# Predictions of a model fitted to DFT for materials that may not exist (not calculations)

With ML-DFT-HSE06, we obtain for TiGa3C4 [Pm-3m] an estimated VBM–CBM gap of 0.00 eV.
Calculations on Nb2CaO6 [P-3] with ML-r²SCAN+U+rVV10 yield a bulk modulus B0 of 114 GPa.
With ML-DFT-r2SCAN, we obtain for a SnIn8La2(201) slab [P4/mmm] a WF of 3.77 eV.
Calculations on a neutral vacant nitrogen site in Ir2N [P63/mmc] (N-rich) with ML-DFT-r2SCAN yield an energy of formation of 0.47 eV.